A fitted model's guesses for materials that may not exist (not first-principles results)

We ran ML-r2SCAN meta-GGA on Pb4Pr3TbO14 (space group R-3m) (remark: 4f levels left out) and found that its estimated band gap Eg is 1.46 eV. When ZrTi4Ir (space group C2/m) is calculated with ML-r2SCAN meta-GGA, the estimated band gap Eg is 0.00 eV. When Ca2LaAl (space group P4mm) is calculated with ML-r2SCAN meta-GGA, the estimated band gap Eg is 0.00 eV. We ran ML-r2SCAN meta-GGA on SrAlIn2Sn (space group I4mm) and found that its estimated band gap Eg is 0.00 eV.